TmAl<sub>3</sub>O<sub>6</sub> (01-15) (space group R-3) was studied in ML-r2SCAN+U (remark: 4f levels left out), where its valence band maximum below the vacuum level equals 6.25 eV.
Fe<sub>2</sub>CuGeSi<sub>2</sub>O<sub>4</sub>F<sub>12</sub> (100) (space group C2/c) was studied in ML-r2SCAN+U+rVV10, where its valence band maximum below the vacuum level equals 8.76 eV.
Within ML-r2SCAN, InAuCd<sub>2</sub>S<sub>4</sub> (101) (space group I-42m) is found to have a valence band maximum below the vacuum level of 5.82 eV.
Within ML-r2SCAN+rVV10, DyBaITe<sub>3</sub> (131) (space group Cmcm) (remark: 4f levels left out) is found to have a valence band maximum below the vacuum level of 4.73 eV.
Within ML-r2SCAN, Cu<sub>2</sub>MnS<sub>2</sub>O<sub>8</sub> (12-31) (space group P-6) is found to have a valence band maximum below the vacuum level of 6.25 eV.
CrAlZnS<sub>4</sub> (01-12) (space group P3m1) was studied in ML-r2SCAN, where its valence band maximum below the vacuum level equals 6.00 eV.
Within ML-r2SCAN+rVV10, TiCuO<sub>3</sub> (010) (space group Cc) is found to have a valence band maximum below the vacuum level of 6.51 eV.
Within ML-r2SCAN+rVV10, CaNaK<sub>2</sub>Br<sub>5</sub> (221) (space group Cmc2<sub>1</sub>) is found to have a valence band maximum below the vacuum level of 6.36 eV.
Within ML-r2SCAN, Al<sub>6</sub>Ba<sub>2</sub>O<sub>11</sub> (100) (space group Pnnm) is found to have a valence band maximum below the vacuum level of 4.74 eV.
The (001) surface of GeOTe (space group P21/c) was studied in ML-r2SCAN+rVV10, where its valence band maximum below the vacuum level equals 5.45 eV.
Within ML-r2SCAN, Zr<sub>5</sub>TiSr<sub>24</sub>O<sub>36</sub> (10-11) (space group P-3) is found to have a valence band maximum below the vacuum level of 3.85 eV.
Mg<sub>2</sub>AgAsI<sub>2</sub> (0001) (space group P-3m1) was studied in ML-r2SCAN+rVV10, where its valence band maximum below the vacuum level equals 5.21 eV.
The (12-31) surface of Ge3Si9N16 (space group P-6) was studied in ML-r2SCAN, where its valence band maximum below the vacuum level equals 5.70 eV.
Pt<sub>3</sub>Bi<sub>2</sub>S<sub>6</sub> (100) (space group Pbcn) was studied in ML-r2SCAN+rVV10, where its valence band maximum below the vacuum level equals 5.00 eV.
Within ML-r2SCAN+rVV10, YLa<sub>3</sub>K<sub>4</sub>S<sub>8</sub> (10-17) (space group R-3m) is found to have a valence band maximum below the vacuum level of 4.80 eV.
RuBa<sub>3</sub>O<sub>6</sub> (010) (space group P2<sub>1</sub>/c) was studied in ML-r2SCAN, where its valence band maximum below the vacuum level equals 4.35 eV.
The (001) surface of SrGdO2F (space group Pnma) was studied in ML-r2SCAN, where its valence band maximum below the vacuum level equals 4.87 eV.
Within ML-r2SCAN, the (21-30) surface of KLiBeH4 (space group P63) is found to have a valence band maximum below the vacuum level of 5.45 eV.
Gd<sub>3</sub>Si<sub>2</sub>O<sub>8</sub>Cl (100) (space group Ima2) was studied in ML-r2SCAN, where its valence band maximum below the vacuum level equals 6.46 eV.
AgCs<sub>3</sub>S<sub>2</sub> (11-20) (space group R-3c) was studied in ML-r2SCAN+rVV10, where its valence band maximum below the vacuum level equals 2.76 eV.
Within ML-PBEsol, GaScTe<sub>3</sub> (010) (space group Cc) is found to have a valence band maximum below the vacuum level of 5.28 eV.
InAuMg<sub>2</sub>O<sub>4</sub> (11-20) (space group R3m) was studied in ML-r2SCAN, where its valence band maximum below the vacuum level equals 4.66 eV.
Within ML-r2SCAN, orthorhombic perovskite TcSrO<sub>3</sub> (011) (space group Pnma) is found to have a valence band maximum below the vacuum level of 3.48 eV.
Within ML-r2SCAN, ThCo<sub>2</sub>La<sub>2</sub>CaO<sub>8</sub> (102) (space group P4/mmm) is found to have a valence band maximum below the vacuum level of 4.02 eV.